A fitted model's guesses for real and hypothetical materials (not simulated directly).

With ML-r2SCAN, we obtain for AgPdCa4 [C2/c, #15] an incompressibility of 29.9 GPa. Calculations on Co2Y12Ge3Sb [P-62m, #189] with ML-r²SCAN+rVV10 yield an incompressibility of 65 GPa. With ML-r2SCAN, we obtain for Al2SrGe2O8 [C2/c, #15] an incompressibility of 74 GPa. Calculations on Re2Fe3Ba3C4 [P-6c2, #188] with ML-r2SCAN yield an incompressibility of 80 GPa. Calculations on Au7Ag21Mg4Ca29 [P4mm, #99] with ML-r2SCAN yield an incompressibility of 41.6 GPa. With ML-r²SCAN+rVV10, we obtain for Zn2Ru3C [P4132, #213] an incompressibility of 253 GPa. Calculations on Ti8Zn2InMoO4 [Immm] with ML-r2SCAN yield an incompressibility of 162 GPa. Calculations on Bi5Zn3Ca4I3O15 [P4, #75] with ML-r²SCAN+D4 yield an incompressibility of 59 GPa. Calculations on Bi3PTe3 [P21/m, #11] with ML-r²SCAN+D4 yield an incompressibility of 28.6 GPa. Calculations on FeGaInMnO6 [Cm, #8] with ML-r²SCAN+U yield an incompressibility of 173 GPa. Calculations on Ga2ZnRh3 [P-3m1, #164] with ML-r2SCAN yield an incompressibility of 208 GPa. With ML-r2SCAN, we obtain for W3Al2Li2TeO16 [Cc, #9] an incompressibility of 146 GPa. Calculations on RhCaSi2 [Pnma, #62] with ML-r2SCAN yield an incompressibility of 110 GPa. With ML-r²SCAN+rVV10, we obtain for ZnAgYLa [Pm, #6] an incompressibility of 60 GPa. Calculations on MgTa2Cr3C6 [P2] with ML-PBEsol yield an incompressibility of 280 GPa. With ML-r2SCAN, we obtain for VTiN2 [Fd-3m, #227] an incompressibility of 278 GPa. Calculations on Cu3IrY2Ge4 [P-4m2, #115] with ML-r2SCAN yield an incompressibility of 122 GPa. With ML-r²SCAN+rVV10, we obtain for Mg(C4H4N2)(NO3)2·2H2O [C2/c, #15] an incompressibility of 27.2 GPa. Calculations on Zn3Pd2Y2 [R-3m, #166] with ML-r2SCAN yield an incompressibility of 91 GPa. With ML-r²SCAN+U, we obtain for Mn3LiCs2F12 [P-1, #2] an incompressibility of 34.0 GPa. With ML-r2SCAN, we obtain for AlIr2Ho2 [Immm, #71] an incompressibility of 135 GPa. Calculations on W2CuTa3Ba2O16 [P-1, #2] with ML-r2SCAN yield an incompressibility of 92 GPa. Calculations on MgGeB2O6 [C2/c, #15] with ML-r2SCAN yield an incompressibility of 200 GPa. With ML-r2SCAN, we obtain for HgPdMn [Cc, #9] an incompressibility of 107 GPa.